# Properties predicted by machine learning

- ordered Ba$_{0.5}$Ca$_{0.5}$CrO$_{4}$ in I$\bar{4}$m2, No. 119: ML-DFT (r2SCAN) ε(0) 8.9
- Ru(0001) on YAlO3(100) (orthorhombic perovskite structure): ML-r2SCAN+rVV10 with HSE06 band edges electron injection barrier 3.41 eV
- amorphous zinc gallium tin oxide (Ga/(Zn+Ga+Sn) = 0.22, Sn/(Zn+Ga+Sn) = 0.1): ML-r2SCAN+rVV10 (remark: a learned potential made the glass) formation energy per atom (E$_{form}$) -1.69 eV per atom
- Fm-3m TiN(100) on R-3m KErS2(0001): ML-r2SCAN+rVV10 with HSE06 band edges (remark: this method failed a lab check; 4f levels left out) electron injection barrier 2.78 eV
- K$_{3}$B$_{3}$O$_{4}$(OTl)$_{4}$·2H$_{2}$O in Cmc2$_{1}$, No. 36: ML-hybrid DFT (HSE06) predicted band-gap energy 3.26 eV
- GaRh$_{4}$Te$_{8}$ in F$\bar{4}$3m, No. 216: ML-r2SCAN+rVV10 predicted band-gap energy 0.00 eV
- ordered BaHf$_{0.5}$Ti$_{0.5}$O$_{3}$ in Fm$\bar{3}$m, No. 225, (210) face, from the bulk band edges: ML-hybrid DFT (HSE06) VBM depth below vacuum 6.25 eV
- Ba$_{2}$Ta$_{2}$Cu in Immm, No. 71: ML-DFT (r2SCAN) shear modulus 14.3 GPa
- Sr$_{2}$EuMoO$_{6}$ in Fm$\bar{3}$m, No. 225: ML-hybrid DFT (HSE06) predicted band-gap energy 0.13 eV
- α-MgAgSb, silver diffusing interstitially, ion charge: 2, path: the easiest: ML-r2SCAN+rVV10 on a learned potential's paths migration energy barrier 0.21 eV
- Sr$_{2}$Hf$_{4}$Cr$_{3}$As in P$\bar{4}$m2, No. 115: ML-DFT (r2SCAN) shear modulus 36.3 GPa
- CoAl(110) on YTaO4(−111) (M′-fergusonite structure): ML-r2SCAN+rVV10 (remark: this method failed a lab check) interface separation energy 1.09 J/m²